formula, symmetry, case, theory, remark, result
SrTi₄Zn₃TeO₁₅, P4/mmm, -, ML-r2SCANh, without LO-TO splitting, highest-frequency Γ mode without LO–TO splitting 831 1/cm
glassy Ta₅₇Zr₂₈N₁₅, -, -, ML-r²SCAN, a learned potential made the glass, ΔEf -0.29 eV atom⁻¹
Ca2C2Pt2Si3, I-4m2, (110) surface, ML-r²SCAN, -, WF 3.83 eV
MgIn4Te7, P1, -, ML-HSEsol, -, optical permittivity ε_opt 7.74
SbAlTe3, Ama2, -, ML-r2SCAN and r2SCAN+rVV10, -, εs 21.1
Sr₃Rh₂Ag, R-3c, -, ML-r²SCAN, -, shear modulus 20.2 GPa
glassy Si₀.₆₈Al₀.₂₁Y₀.₁₁O₁.₃₃₈N₀.₃₃₅, -, -, ML-r²SCAN, a learned potential made the glass, formation energy E_f -2.62 eV atom⁻¹
Cu₆WSiS₈ (21-30), P6₃mc, -, ML-r2SCAN+rVV10, -, VBM depth below vacuum 5.02 eV